Al7C2As7 (Cm)
functional: ML-r2SCAN meta-GGA
E_form: -0.31 eV/atom

MoLaRaLiO6 (2-1-16) (R3)
functional: ML-r2SCAN meta-GGA
surface energy γ: 0.77 J/m2

InP(110) (F-43m) on CsCl(110) (Pm-3m)
functional: ML-r²SCAN+rVV10
remark: this method failed a lab check
W_sep: 0.37 J/m2

amorphous Si0.8Mg0.2O1.8/GaN stack
functional: ML-r²SCAN with hybrid band edges
remark: a learned potential made the glass; this method failed a lab check
CBO (Si0.8Mg0.2O1.8 relative to GaN): 3.75 eV

(SnO2)0.656(ZnO)0.286(Ga2O3)0.058 glass
functional: ML-r2SCAN meta-GGA
remark: a learned potential made the glass
total dielectric constant (electronic + ionic): 14.4

(HfO2)0.68(MgO)0.2(ZrO2)0.12 glass
functional: ML-r2SCAN meta-GGA
remark: a learned potential made the glass
total dielectric constant (electronic + ionic): 18.8

amorphous Hf53N32Si15 oxide
functional: ML-r²SCAN+rVV10
remark: a learned potential made the glass
density (d): 6.56 g/cm^3

CdCa3Cl8 (R-3m)
functional: ML-r²SCAN+rVV10
electron band mass: 0.62 m_e